# ML estimates for materials that may not exist

ML-r²SCAN+rVV10 predicts that CoAl(110) (Pm-3m) grown on CuAu(110) (P4/mmm), lattice match 4 has a contact potential difference of 0.07 eV.

ML-r²SCAN+rVV10 gives Ta2N(10-10) (P-31m) grown on TiRe(110) (Pm-3m) a contact potential difference of -0.49 eV.

ML-r²SCAN+rVV10 gives K(110) (Im-3m) grown on TaRu(111) (P4/mmm) a contact potential difference of -2.13 eV.

ML-r²SCAN+rVV10 gives Fm-3m TbAs(100) on P4/mmm HfAl(110) a contact potential difference of -0.05 eV.

ML-r²SCAN+rVV10 gives AuZn(110) (Pm-3m) grown on Cu(110) (Fm-3m) a contact potential difference of 0.39 eV.

ML-r²SCAN+rVV10 predicts that ZrSi2(010) (Cmcm) grown on Pt(100) (Fm-3m) has a contact potential difference of -1.44 eV.

ML-r²SCAN+rVV10 predicts that NbIr(100) (P4/mmm) grown on CuS(0001) (P63/mmc) has a contact potential difference of 0.36 eV.

ML-r²SCAN+rVV10 gives TaNi2(001) (I4/mmm) grown on Hf2S(0001) (P63/mmc) a contact potential difference of 0.70 eV.

ML-r²SCAN+rVV10 predicts that Co2Al9(001) (P21/c) grown on Cs(110) (Im-3m) has a contact potential difference of 2.32 eV.

ML-r²SCAN+rVV10 gives Ti2AlN(0001) (P63/mmc) grown on SrTl(110) (Pm-3m) a contact potential difference of 1.60 eV.

ML-r²SCAN+rVV10 gives W2B(101) (I4/mcm) grown on YZn(110) (Pm-3m) a contact potential difference of 0.69 eV.

ML-r²SCAN+rVV10 predicts that Hf5Si3(0001) (P63/mcm) grown on Ta2AlN(0001) (P63/mmc) has a contact potential difference of -1.16 eV.

ML-r²SCAN+rVV10 gives NbSe2(0001) (P63/mmc) grown on Ni2Si(100) (Pnma) a contact potential difference of 1.13 eV.

ML-r²SCAN+rVV10 predicts that Co2MnGe(110) (Fm-3m) grown on Ti2GaN(0001) (P63/mmc) has a contact potential difference of -0.18 eV.

ML-r²SCAN+rVV10 gives V2C(110) (Pbcn) grown on Cu(111) (Fm-3m), lattice match 2 a contact potential difference of -1.18 eV.

ML-r²SCAN+rVV10 predicts that P-6m2 MoC(10-10) on P42/mnm CrO2(101) has a contact potential difference of -0.43 eV.

ML-r²SCAN+rVV10 gives Sb(0001) (R-3m) grown on Ni3B(001) (Pnma) a contact potential difference of -0.85 eV.

ML-r²SCAN+rVV10 gives TiSi2(111) (Fddd) grown on W(110) (Im-3m) a contact potential difference of -0.37 eV.

ML-r²SCAN+rVV10 predicts that PtCoO2(0001) (R-3m) grown on Co(0001) (P63/mmc), lattice match 3 has a contact potential difference of 0.09 eV.

ML-r²SCAN+rVV10 predicts that Co2MnSi(111) (Fm-3m) grown on Fe3C(010) (Pnma) has a contact potential difference of -0.26 eV.

ML-r²SCAN+rVV10 predicts that TbAs(100) (Fm-3m) grown on CrB(010) (Cmcm) has a contact potential difference of -0.20 eV.

ML-r²SCAN+rVV10 gives P63/mmc Ru(0001) on P4/mmm TiAlN2(001) [rock salt (100)] a contact potential difference of 3.36 eV.

ML-r²SCAN+rVV10 gives Ir2P(111) (Fm-3m) grown on YCu5(10-10) (P6/mmm) a contact potential difference of 1.42 eV.

ML-r²SCAN+rVV10 gives LaSn3(100) (Pm-3m) grown on ZrSi2(010) (Cmcm), lattice match 4 a contact potential difference of -0.38 eV.

ML-r²SCAN+rVV10 predicts that I4/m Nb4N5(100) on P63/mmc V2AlC(0001) has a contact potential difference of -1.41 eV.

ML-r²SCAN+rVV10 gives Pd2Si(11-21) (P-62m) grown on Nb5B6(010) (Cmmm) a contact potential difference of 0.91 eV.

ML-r²SCAN+rVV10 predicts that Al(111) (Fm-3m) grown on CuAl(001) (C2/m) has a contact potential difference of -0.28 eV.

ML-r²SCAN+rVV10 predicts that R-3m Y2C(0001) on P63/mmc Hf(0001) has a contact potential difference of -0.57 eV.

ML-r²SCAN+rVV10 predicts that P-3m1 Sb2Te(0001) on P63/mmc Er(0001) has a contact potential difference of 1.02 eV.

ML-r²SCAN+rVV10 gives ErAs(100) (Fm-3m) grown on Cu(100) (Fm-3m), lattice match 3 a contact potential difference of -0.56 eV.

ML-r²SCAN+rVV10 predicts that YSe(100) (Fm-3m) grown on Au(111) (Fm-3m), lattice match 2 has a contact potential difference of -2.55 eV.

ML-r²SCAN+rVV10 gives Li(100) (Im-3m) grown on Pm(0001) (P63/mmc) a contact potential difference of -0.34 eV.